ML-r²SCAN predicts that hexagonal Pt₂YSrAs₂ in P6₃/mmc has a ħω_p of 4.08 eV.
ML-r²SCAN gives hexagonal In₅PdLa₃ in P-62m a ħω_p of 2.21 eV.
ML-r²SCAN+rVV10 gives monoclinic Au₄NiSr₇O₄ in P2₁/c a ħω_p of 1.89 eV.
ML-r²SCAN gives Ta3Al2Cu9B4Rh4 in P4/mmm a ħω_p of 3.25 eV.
ML-r²SCAN gives monoclinic Ca₂Mg₂SiGe₃Au₄ in Pc a ħω_p of 3.87 eV.
ML-r²SCAN predicts that tetragonal Au₂Zn₄Al₃La₈Ca in I4/mmm has a ħω_p of 2.36 eV.
ML-r²SCAN predicts that monoclinic Mo₂Zr₃Y₂ in C2/m has a ħω_p of 2.70 eV.
ML-r²SCAN predicts that orthorhombic CrPtSc₂ in Immm has a ħω_p of 3.35 eV.